Within ML-HSEsol, barium lanthanum niobium oxide (BaLa$_{2}$Nb$_{2}$O$_{9}$) (I4/mmm, no. 139) is found to have an energy of formation of -3.30 eV per atom.
Within ML-r2SCAN with HSE06 band edges, the V$_{2}$B$_{3}$/InGaP$_{2}$ (110) interface (remark: this method failed a lab check) is found to have an electron barrier of 0.74 eV.